Estimated by a model fitted to DFT

| formula | case | functional | charge-conserving binding energy for v_O(-1) + Na_i(0) → v_O–Na_i(-1) [eV] |
|---|---|---|---|
| monoclinic HfO2 | complex of one Na atom in an interstitial position and a vacant O site at nearest-neighbour separation | ML-predicted HSE06 | 1.49 |